ML-r2SCAN predicts that tetragonal Ba2 Sr1 [I4/mmm, #139] has a C$_{12}$ of 4 GPa. ML-r²SCAN+rVV10 gives tetragonal Ag1 As1 In2 S2 [I$\bar{4}$m2, #119] a C$_{12}$ of 37 GPa. ML-r2SCAN predicts that RaLaAl6AgS12 [R3m] has a C$_{12}$ of 51 GPa. ML-r2SCAN gives orthorhombic Ca2 N3 Ta1 [Cmc2$_{1}$, #36] a C$_{12}$ of 89 GPa. ML-r2SCAN gives monoclinic Ge1 O7 Si2 Sr1 [C2, #5] a C$_{12}$ of 82 GPa. ML-r2SCAN gives cubic Cd3 Hf1 [Pm$\bar{3}$m, #221] a C$_{12}$ of 83 GPa. ML-r2SCAN gives monoclinic H4 Mn1 O6 P2 [C2/c, #15] a C$_{12}$ of 26 GPa. ML-r2SCAN gives orthorhombic Sb2 Ti3 V1 [Cmmm, #65] a C$_{12}$ of 74 GPa. ML-r2SCAN predicts that monoclinic Pt1 Sb2 Tl1 Zr2 [C2, #5] has a C$_{12}$ of 63 GPa. ML-r²SCAN+rVV10 gives trigonal Ca2 Cl1 N2 Nd1 [P$\bar{3}$m1, #164] a C$_{12}$ of 56 GPa. ML-r2SCAN gives orthorhombic disodium chromate (Na$_{2}$CrO$_{4}$) [Pnma, #62] a C$_{12}$ of 25 GPa. ML-r2SCAN gives orthorhombic Al2 Ga2 O7 Sr1 [Cmcm, #63] a C$_{12}$ of 76 GPa. ML-r2SCAN predicts that SrP2In [Pmma] has a C$_{12}$ of 35 GPa. ML-r2SCAN gives BaIrSn3Ga [Pmma] a C$_{12}$ of 45 GPa. ML-r²SCAN+rVV10 predicts that tetragonal Al2 As1 Se4 [P4/nnc, #126] has a C$_{12}$ of 9 GPa. ML-r2SCAN predicts that Ba3In5Pt3Rh5 [Pmmm] has a C$_{12}$ of 70 GPa. ML-r2SCAN gives tetragonal Mn4 Ni15 Ta1 [P4/mmm, #123] a C$_{12}$ of 154 GPa. ML-r2SCAN gives tetragonal Co2 Ni1 Si2 [P4/mbm, #127] a C$_{12}$ of 175 GPa. ML-r2SCAN gives SrAl4 [I4/mmm] a C$_{12}$ of 35 GPa. ML-r2SCAN predicts that rhombohedral Ca2 Ni7 [R$\bar{3}$m, #166] has a C$_{12}$ of 89 GPa. ML-r2SCAN predicts that tetragonal Ni1 Pt4 S5 [P4$_{2}$/mmc, #131] has a C$_{12}$ of 68 GPa. ML-r2SCAN predicts that rhombohedral Ba1 In1 Rh1 V1 [R3m, #160] has a C$_{12}$ of 47 GPa. ML-r2SCAN gives Bi2MgPtO6 [P21/c] a C$_{12}$ of 81 GPa. ML-r²SCAN+rVV10 gives orthorhombic Pb1 S4 Te2 [Pnma, #62] a C$_{12}$ of 21 GPa.